A fitted model's guesses for materials that may not exist (not calculations):

ML-DFT (r2SCAN) run on RbGaCr2O8 in C2/m, (001) face, from the bulk band edges finished: ionization energy = 5.56 eV
ML-r²SCAN+rVV10 with HSE06 band edges run on hexagonal BaNiO3 (10-10) with a hexagonal SrAg5 (11-21) overlayer (remark: this method failed a lab check) finished: electron barrier = 0.49 eV
ML-hybrid DFT (HSE06) run on CuMg2BS4 in I-4, Be on B's site (remark: further charges may be stable) finished: transition level above valence band (0/-1) = 0.49 eV
ML-r²SCAN+rVV10 run on chalcopyrite CuBS2 (110)/tetragonal CuInS2 (110) junction (remark: this method failed a lab check) finished: work of separation = 0.57 J/m²
ML-PBE0 run on K2Ce(PO4)2 in I41/amd (remark: without LO-TO splitting) finished: highest zone-center phonon = 1156 cm⁻¹
an ML model of the study of a defect (r²SCAN, against HSE06's band edges) run on SnSb2O7 in C2/c, point defect Cl_O (remark: further charges may be stable) finished: defect's formation energy in mid-gap, under the growth that favours it = 1.06 eV
ML-DFT (r2SCAN) run on Zn2NiTi3O9 in P-3, at 300 K finished: isotopically pure lattice thermal conductivity = 5.9 W/(m K)
ML-DFT (r2SCAN) run on amorphous Ge29Sb59Te12 (at.%) (remark: a learned potential made the glass) finished: static dielectric constant = 37.7
ML-r²SCAN+rVV10 run on amorphous Sb21Ge2Se77 (remark: a learned potential made the glass) finished: formation energy = -0.05 eV/atom
ML-DFT (r2SCAN) run on a-Al2O3 covered by Nb3Mo (remark: a learned potential made the glass; this method failed a lab check) finished: effective work function = 3.89 eV
ML-r²SCAN+rVV10 with HSE06 band edges run on Mg-ended KMgF3 (001) (cubic perovskite structure) with a Cu (001) overlayer finished: electron barrier = 4.51 eV
ML-r²SCAN+rVV10, averaged at 300 K run on Ca(OH)Cl in P63mc finished: mean hole mass = 3.15 mₑ
ML-DFT (r2SCAN) run on Hf4ON in I41md, neutral point defect V_N, N-rich finished: formation energy = 3.91 eV
an ML model of a learned potential run on amorphous (La2O3)0.56(Al2O3)0.44 finished: density = 4.97 g/cm³
ML-DFT (r2SCAN) run on H6C5SO in I-4 finished: shear modulus = 5.1 GPa
ML-DFT (r2SCAN) run on GaP in F-43m, Ga and P on each other's sites, charge: 0 finished: energy to exchange two nearby atoms = 3.12 eV
ML-hybrid DFT (HSE06) run on AgGa2AsTe2 in I-4m2 finished: electronic permittivity = 9.9
ML-r²SCAN+rVV10 run on NiAl (110) contact to ML MoTe2 finished: unrelaxed work of separation = 0.78 J/m²
ML-DFT (r2SCAN) run on Ti6VGe in Amm2 finished: bulk modulus = 114 GPa
an ML model of the study of adsorption in HSE06 (starting from r²SCAN+rVV10's structures) run on La2Pd2Ru3W in Ama2, (100) face finished: adsorption energy of O by HSE06 = -1.38 eV
ML-r²SCAN+U run on BaTlCu4Mo3O10 in P63mc finished: bulk modulus = 100 GPa
ML-r²SCAN, without spin-orbit coupling, averaged at 300 K, over all directions run on CsRbAgBi in P21/m finished: mean hole mass = 2.73 mₑ
ML-r²SCAN+rVV10 with HSE06 band edges run on P21/m HfTe3(001) on P4/nmm NdOCl(001) (remark: this method failed a lab check; 4f levels left out) finished: electron barrier = 3.07 eV
ML-DFT (r2SCAN) run on Cs3AlSb2 in Ibam, (130) surface finished: ionization energy = 1.95 eV
ML-DFT (r2SCAN) run on Na6Ca9Ti6Ni30Sb2As12 in P-3m1 finished: plasma frequency = 2.14 eV
ML-r²SCAN and r²SCAN+rVV10 run on CsNaAg2Te2 in C2/m finished: static dielectric constant = 10.8
ML-r²SCAN+rVV10 run on K2S2 in Pbam finished: shear modulus = 12.6 GPa
ML-DFT (r2SCAN) run on RbEu2F7 in Cmmm finished: electron effective mass = 28 electron masses
ML-DFT (r2SCAN) run on a-Al2O3 covered by crystalline Y, with 7 interfacial O atoms per nm² (remark: a learned potential made the glass) finished: unrelaxed work of separation = 3.25 J/m²
ML-r²SCAN+rVV10 run on Y12In2Ga2S5 in R3m, In–S exchange defect, charge: 0 finished: energy to exchange two nearby atoms = 1.33 eV
ML-r²SCAN+rVV10 run on Nb2Se9 in C2/c finished: electron effective mass = 1.12 electron masses
ML-DFT (r2SCAN) run on amorphous La0.66Te0.34O1.074N0.397 (remark: a learned potential made the glass) finished: estimated gap with tail states = 2.39 eV